{"compound": "Lu5Si3/silicon(100) Schottky contact", "method": "ML-r²SCAN with HSE06 band edges", "remark": "this method failed a lab check", "n-type Schottky barrier [eV]": 0.18}
{"compound": "V6Mn5Ge", "space_group": "Immm", "method": "ML-DFT-r2SCAN", "shear elastic modulus [GPa]": 80}
{"compound": "Ca2NiWO6", "space_group": "C2/m", "method": "ML-r²SCAN+U", "hole effective mass [m_0]": 2.94}
{"compound": "CuBa5O6", "space_group": "C2/m, monoclinic", "method": "ML-DFT-r2SCAN", "CBM effective mass [m_0]": 12.9}
{"compound": "bismuth indate/KxAg1−xNbO3 (x = 0.5) heterostructure on KTaO3(001)", "method": "an ML model of a dielectric-dependent hybrid with spin–orbit coupling", "remark": "this method failed a lab check", "VBM of the first layer relative to the second layer [eV]": 0.39}
{"compound": "V3In3N", "space_group": "Fd-3m", "method": "ML-DFT-r2SCAN", "bulk elastic modulus [GPa]": 106}
{"compound": "Ti", "space_group": "P63/mmc", "system": "dilute S solute", "method": "ML-DFT-r2SCAN", "enthalpy of solution from the pure element [eV]": -1.33}
{"compound": "rock-salt lithium fluoride (100)/α-Cr2O3(01-12) interface", "method": "ML-r²SCAN+rVV10", "remark": "this method failed a lab check", "interface separation energy [J/m2]": 1.19}
{"compound": "CaRh2Al4", "space_group": "I4/mcm, tetragonal", "method": "ML-r²SCAN, quasi-harmonic to first order", "r²SCAN orientation-averaged coefficient of linear thermal expansion at 300 K [ppm/K]": 10.6}
{"compound": "Mg7ScPdRhAu", "space_group": "C2/m", "method": "ML-DFT-r2SCAN", "estimated energy gap [eV]": 0.00}
{"compound": "CaY2Se2S2", "space_group": "P2/m, monoclinic", "method": "ML-DFT-r2SCAN", "estimated energy gap [eV]": 1.95}
{"compound": "zinc bromide (0001) (R-3m) contacted by orthorhombic scandium monogermanide (010)", "method": "ML-r²SCAN+rVV10 with HSE06 band edges", "remark": "this method failed a lab check", "n-type Schottky barrier [eV]": 0.11}